# Surrogate-model predictions (not simulated directly)

With ML-r2SCAN, we obtain for K8La3Y3BiRuO16 in R3m (evaluated at temperature T = 300 K) a monoisotopic lattice thermal conductivity of 2.4 W m-1 K-1.
Calculations on Ga2HgW4S11 in Amm2 (evaluated at temperature T = 300 K) with ML-r2SCAN+rVV10 yield a monoisotopic lattice thermal conductivity of 14 W m-1 K-1.
With ML-r2SCAN+U, we obtain for PbNiO3 in C2/c (at 300 K) a monoisotopic lattice thermal conductivity of 6 W m-1 K-1.
Calculations on HgGa2S4 in I-4 (at 300 K) with ML-r2SCAN+rVV10 yield a monoisotopic lattice thermal conductivity of 2.5 W m-1 K-1.
With ML-r2SCAN, we obtain for CsZr4O4(SbO4)3 in P-42m (temperature: 300) a mean κ_lat at 300 K with no phonon–isotope scattering (r2SCAN phonon BTE) of 2.3 W m-1 K-1.
With ML-r2SCAN+U, we obtain for Cr2FeGeBi2O12 in Pc (evaluated at temperature T = 300 K) a monoisotopic lattice thermal conductivity of 4 W m-1 K-1.
With ML-r2SCAN+rVV10, we obtain for CsBiSiS4 in P2_1/c (evaluated at temperature T = 300 K) a monoisotopic lattice thermal conductivity of 0.6 W m-1 K-1.
With ML-r2SCAN, we obtain for K2Zn3SnAs4 in Ibam (temperature: 300) a mean κ_lat at 300 K with no phonon–isotope scattering (r2SCAN phonon BTE) of 1.2 W m-1 K-1.
Calculations on La3LuTe2O4 in R-3c (at 300 K) with ML-r2SCAN yield a monoisotopic lattice thermal conductivity of 5 W m-1 K-1.
With ML-r2SCAN, we obtain for CaMg(WO3)2 in P2_1/c (temperature: 300) a mean κ_lat at 300 K with no phonon–isotope scattering (r2SCAN phonon BTE) of 7 W m-1 K-1.
Calculations on DyTiO3Cl in C2/m (evaluated at temperature T = 300 K) with ML-r2SCAN yield a monoisotopic lattice thermal conductivity of 4 W m-1 K-1.
Calculations on SrCa2Al2N4 in Cm (evaluated at temperature T = 300 K) with ML-r2SCAN yield a monoisotopic lattice thermal conductivity of 7 W m-1 K-1.